# Values estimated by a neural network

formula, functional, remark, result
Al0.375Ga0.625P0.5Sb0.5/GaAs1−xPx (x = 0.375) heterojunction on GaAs(001), ML-HSE06+SOC, this method failed a lab check, CBO (GaAs0.625P0.375 relative to Al0.375Ga0.625P0.5Sb0.5) 0.0 eV
AlN/In0.125Al0.5625Ga0.3125N heterojunction on GaN(0001), ML-HSE06+SOC, this method failed a lab check, CBO (In0.125Al0.5625Ga0.3125N relative to AlN) -1.2 eV